Estimated by a model fitted to DFT

With ML-r2SCAN+rVV10, we obtain for a film of B13C2(01-12) on ZnGa2O4(111) (remark: this method failed a lab check: work of separation) an ideal work of separation (W_sep) of 3.95 J m⁻².

Calculations on a film of KBrO3(11-20) on Cs2SnCl6(111) with ML-r2SCAN+rVV10 yield an ideal work of separation (W_sep) of 0.25 J m⁻².

Calculations on a film of Ga4GeO8(001) on Ca2Ge(001) with ML-r2SCAN+rVV10 yield an ideal work of separation (W_sep) of 1.76 J m⁻².

Calculations on a film of Sb2TeSe2(0001) on Pd3P2S8(0001) with ML-r2SCAN+rVV10 yield an ideal work of separation (W_sep) of 0.16 J m⁻².

Calculations on a film of Pd2Si(11-21) on Zr3O(10-11) with ML-r2SCAN+rVV10 yield an ideal work of separation (W_sep) of 3.35 J m⁻².

With ML-r2SCAN+rVV10, we obtain for I4/m Nb5Se4(100) on Fm-3m ThN(100) an ideal work of separation (W_sep) of 0.82 J m⁻².

Calculations on a film of BaSiN2(010) on CuCl(110) with ML-r2SCAN+rVV10 yield an ideal work of separation (W_sep) of 0.56 J m⁻².

Calculations on Fdd2 Y3Ge5(011) on P4mm BaTiO3(100) with ML-r2SCAN+rVV10 (remark: this method failed a lab check: work of separation) yield an ideal work of separation (W_sep) of 1.99 J m⁻².

Calculations on Li(110) bonded to TaSi2(10−11) with ML-r2SCAN+rVV10 (remark: this method has passed no lab check, and failed one on pairs that react) yield a separation work of 1.99 J m⁻².

With ML-r2SCAN+rVV10, we obtain for a film of LaRu2(111) on SiC2N4(111) (remark: this method failed a lab check: work of separation) an ideal work of separation (W_sep) of 1.85 J m⁻².

Calculations on Pm-3m MgPd(111) on Pm-3m MgAu(100) with ML-r2SCAN+rVV10 yield an ideal work of separation (W_sep) of 2.53 J m⁻².

With ML-r2SCAN+rVV10, we obtain for Pm-3m BaSnO3(100) on Fd-3m C(111) an ideal work of separation (W_sep) of 3.15 J m⁻².

With ML-r2SCAN+rVV10, we obtain for a film of Ti5Al2C3(0001) on SrSb2O6(11-20) (remark: this method failed a lab check: work of separation) an ideal work of separation (W_sep) of 5.06 J m⁻².

With ML-r2SCAN+rVV10, we obtain for P63/mmc Ho(0001) on P-3m1 Pr2O2S(0001) (remark: this method failed a lab check: work of separation) an ideal work of separation (W_sep) of 1.76 J m⁻².

With ML-r2SCAN+rVV10, we obtain for a film of AgLaOS(001) on LaYO3(100) an ideal work of separation (W_sep) of 1.01 J m⁻².

Calculations on a film of RbPrSe2(0001) on KLaS2(0001) with ML-r2SCAN+rVV10 yield an ideal work of separation (W_sep) of 1.16 J m⁻².

Calculations on a film of Rh(100) on InSbS3(001) with ML-r2SCAN+rVV10 (remark: this method failed a lab check: work of separation) yield an ideal work of separation (W_sep) of 2.4 J m⁻².

With ML-r2SCAN+rVV10, we obtain for Fm-3m Pt(100) on Imma Zn2SnO4(001) [spinel (100)] (remark: this method failed a lab check: work of separation) an ideal work of separation (W_sep) of 2.04 J m⁻².

With ML-r2SCAN+rVV10, we obtain for a film of NaYS2(0001) on AgScSe2(0001) an ideal work of separation (W_sep) of 1.41 J m⁻².

Calculations on P63/mmc Sr(10-10) on Cmcm YSi(111) with ML-r2SCAN+rVV10 yield an ideal work of separation (W_sep) of 1.17 J m⁻².

With ML-r2SCAN+rVV10, we obtain for a film of MoSi2(110) on MgAu(111) an ideal work of separation (W_sep) of 2.53 J m⁻².

Calculations on Pm-3m NbO(100) on Fd-3m ZnRh2O4(100) with ML-r2SCAN+rVV10 (remark: this method failed a lab check: work of separation) yield an ideal work of separation (W_sep) of 4.5 J m⁻².

With ML-r2SCAN+rVV10, we obtain for a film of Y3Ge5(011) on TiRe(100) an ideal work of separation (W_sep) of 4.29 J m⁻².

Calculations on RuAl(110) bonded to HfGeO4(001) with ML-r2SCAN+rVV10 (remark: this method failed a lab check: a work of adhesion's change between two substrates) yield a separation work of 1.55 J m⁻².

With ML-r2SCAN+rVV10, we obtain for a film of Au(111) on FeSe2(010) (remark: this method failed a lab check: work of separation) an ideal work of separation (W_sep) of 1.07 J m⁻².

With ML-r2SCAN+rVV10, we obtain for a film of IrO2(100) on cubic HfO2(111) (remark: this method failed a lab check: work of separation) an ideal work of separation (W_sep) of 2.7 J m⁻².

Calculations on a film of HfSi(110) on Ge(100) with ML-r2SCAN+rVV10 (remark: this method failed a lab check: work of separation) yield an ideal work of separation (W_sep) of 1.81 J m⁻².

With ML-r2SCAN+rVV10, we obtain for a film of Bi3Se4(0001) on ThGe(100) an ideal work of separation (W_sep) of 1.12 J m⁻².

With ML-r2SCAN+rVV10, we obtain for a film of HoS(100) on SiC(100) [F-43m] (remark: this method failed a lab check: work of separation) an ideal work of separation (W_sep) of 2.51 J m⁻².

With ML-r2SCAN+rVV10, we obtain for a film of CuS2(110) on W2C(010) an ideal work of separation (W_sep) of 3.36 J m⁻².

With ML-r2SCAN+rVV10, we obtain for a film of Pm(0001) on PbSe(111) (remark: this method failed a lab check: work of separation) an ideal work of separation (W_sep) of 1.92 J m⁻².

Calculations on a film of KErTe2(10-14) on CaGa4O7(100) with ML-r2SCAN+rVV10 yield an ideal work of separation (W_sep) of 1.18 J m⁻².